| formula | space group | system | theory | remark | result |
|---|---|---|---|---|---|
| Mg₇Ag₂As₂Os₂O₁₇ | C2/m, No. 12 | - | ML-r²SCAN | - | splitting between the top valence band and the next same-spin band 0.114 eV |
| K₂Ag₂TiS₄ | I4̄2m, No. 121 | - | ML-r²SCAN+rVV10 shifted to the HSE06 gap | - | birefringence (λ = 589 nm) 0.105 |
| Hf3Tl2AgOF15 | R-3m | at 300 K | ML-r²SCAN | - | ω at 50% κph accumulation 51.5 cm⁻¹ |
| C₁₂H₁₂N₂O₄S₂ | C2/c, No. 15 | - | ML-r²SCAN with spin–orbit coupling | - | CB spin splitting 0.0 meV |
| Na₂BiSbH₈ | Amm2, No. 38 | - | ML-HSE | - | electronic polarizability 18.2 Å³ per formula unit |
| AlAsP (P fraction 0.4375)/ZnSeTe (Te fraction 0.25) heterostructure on GaP(001) | - | - | ML-HSE06 with spin–orbit coupling | - | estimated energy gap of the second layer 1.78 eV |
| amorphous W47Zr53 | - | - | ML-r²SCAN | a learned potential made the glass | mean coordination number 12.7 |
| PAu₄ZnAl₂ | R3̄m, No. 166 | - | ML-r²SCAN | - | imaginary part of the dielectric constant due to interband transitions at 1.25 eV 39.8 |
| BaMg2O3 | Immm | - | ML-r²SCAN+rVV10 | - | estimated minimum direct band gap with spin-orbit coupling 3.93 eV |
| Cs₂NaAlH₆ | Fm3̄m, No. 225 | - | ML-r²SCAN with spin–orbit coupling | - | CB spin splitting 0.0 meV |
| K₂Zn₃S₄ | Ibam, No. 72 | - | ML-r²SCAN+rVV10 and r²SCAN | - | ΣI_IR 2089 km/mol |
| SrBeGe | P6₃/mmc, No. 194 | - | ML-r²SCAN | - | F_vib(200 K) 19.9 meV atom⁻¹ |